Predictions of a model fitted to DFT for possibly hypothetical materials.

InS₃ in bilayer form | ML-r2SCAN+rVV10 (remark: this method failed a lab check) | work of separation 0.308 J/m²
YCI in bilayer form | ML-r2SCAN+rVV10 (remark: this method failed a lab check) | work of separation 0.238 J/m²